Compound; Symmetry; Method; Hydrostatic bulk modulus [GPa]
Y₂Ir₉O₆ (yttrium iridium oxide); P6/mmm, No. 191; ML-r²SCAN; 254
MnMg₂AgN (manganese magnesium silver nitride); P4/mmm, No. 123; ML-r²SCAN; 93
BaMgGa₂ intermetallic; Cmcm, No. 63; ML-r²SCAN; 36
BaSrAuGa; Amm2; ML-r²SCAN; 28
IrPdGa₂ intermetallic; P4/mmm, No. 123; ML-r²SCAN; 195
Sc2Ta2Fe7B8Pd; P63/mmc; ML-r²SCAN; 206
Ba3Mg5Cu2SiRh; P4/mmm; ML-r²SCAN; 35
CaRhIr; Imma; ML-r²SCAN; 159
CuTa₂O₆ (copper tantalum oxide); P1̄, No. 2; ML-r²SCAN; 108
Nb₃W₂S₁₀ (niobium tungsten sulfide); P3̄m1, No. 164; ML-r²SCAN; 36
Cu₃CaO₄ (copper calcium oxide); Pmm2, No. 25; ML-r²SCAN; 94
LaRhZn intermetallic; I4₁md, No. 109; ML-r²SCAN; 82
CuZnS₂ (copper zinc sulfide); P3̄m1, No. 164; ML-r²SCAN; 71
ZnMn₃O₇ (zinc manganese oxide); R3̄, No. 148; ML-r²SCAN+U; 94
Ba2Sr2Nb2Ge3O15; Imma; ML-r²SCAN; 158
Sc₂Pd₂Sn intermetallic; Immm, No. 71; ML-r²SCAN; 107
NiMn₅O₁₂ (nickel manganese oxide); C2/m, No. 12; ML-r²SCAN+U+rVV10; 53
N₃TiO₃; C2/m, No. 12; ML-r²SCAN; 31
Ag₃TeF; C2/m, No. 12; ML-r²SCAN; 41
LaSb2O6; C2/m; ML-r²SCAN; 111
Y₂Au₇Al₁₂ intermetallic; P3̄, No. 147; ML-r²SCAN; 111
Rb₂BaGeTe₄; I4̄2m, No. 121; ML-r²SCAN+rVV10; 20
Ca₅Zn₂ intermetallic; C2/c, No. 15; ML-r²SCAN; 24
RuPS3; R-3; ML-r²SCAN+rVV10; 34